Surrogate-model predictions (not first-principles results):

- CuPdTi2 (210) (Fm-3m): ML-DFT-r2SCAN work function 3.9 eV
- AlC2Th2 (100) (Immm): ML-DFT-r2SCAN work function 3.1 eV
- AlCs4N2Na (010) (Ibam): ML-DFT-r2SCAN work function 1.9 eV
- Cu2GeLi (210) (Fm-3m): ML-DFT-r2SCAN work function 3.9 eV
- ZrRh2O2 (Cmmm), (010) surface: ML-DFT-r2SCAN work function 4.7 eV
- Hf2IrNi11Ta9Tc (114) (I4/mmm): ML-DFT-r2SCAN work function 4.5 eV
- La2O7Ta4 (001) (I4/mmm): ML-DFT-r2SCAN work function 2.2 eV
- Sr3Ag2Sn7 (P2/m), (10-1) surface: ML-DFT-r2SCAN work function 3.6 eV
- Al24CsNi3Sc6 (010) (Pm): ML-DFT-r2SCAN work function 3.6 eV
- TiZrC2 (R-3m), (10-14) surface: ML-DFT-r2SCAN work function 4.3 eV
- C8Pt3Ta12 (10-10) (P6_3/mcm): ML-DFT-r2SCAN work function 4.2 eV
- CuSbSr (10-11) (P6_3/mmc): ML-r2SCAN+rVV10 work function 2.6 eV
- RuSc2 (201) (Pnma): ML-DFT-r2SCAN work function 3.3 eV
- AuCu4Pt (112) (Pmmm): ML-DFT-r2SCAN work function 5.0 eV
- Mo6S4Se8SmTi5 (01-12) (R-3): ML-DFT-r2SCAN work function 4.4 eV
- AuCr2Eu (150) (Cmcm): ML-DFT-r2SCAN work function 3.3 eV
- Ca2MnRh3 (0001) (R-3m): ML-DFT-r2SCAN work function 2.5 eV
- Sn5Te8Zn2 (0001) (R-3m): ML-DFT-r2SCAN work function 5.7 eV
- Au5SrTi2 (102) (I4/mmm): ML-DFT-r2SCAN work function 3.6 eV
- Co13Si2 (P-1), (110) surface: ML-DFT-r2SCAN work function 4.5 eV
- AgGe4PrSn2Sr4 (131) (Cmcm): ML-r2SCAN+rVV10 work function 3.4 eV
- AgSn6Sr2 (100) (Amm2): ML-DFT-r2SCAN work function 3.6 eV
- Ce3Ge4Pt4 (001) (Immm): ML-DFT-r2SCAN work function 3.0 eV
- HfTi2AlB8 (C2/m), (11-1) surface: ML-DFT-r2SCAN work function 4.3 eV
- AuFeRe2 (211) (Fm-3m): ML-DFT-r2SCAN work function 4.8 eV
- Mo2RhTc (102) (P4_2/mmc): ML-DFT-r2SCAN work function 4.4 eV
- BiSc2Se2 (103) (I4/mmm): ML-DFT-PBEsol work function 4.1 eV
- AlFeNi4P (211) (P4/mmm): ML-DFT-r2SCAN work function 4.7 eV
- Bi3Cu3Si2 (001) (Pm): ML-r2SCAN+rVV10 work function 4.1 eV
- Bi2S6Ta (10-1) (C2/m): ML-r2SCAN+rVV10 work function 5.5 eV
- AlCCo2Y (021) (Cmcm): ML-DFT-r2SCAN work function 3.2 eV
- Ag7Na6 (0001) (R-3m): ML-DFT-r2SCAN work function 2.7 eV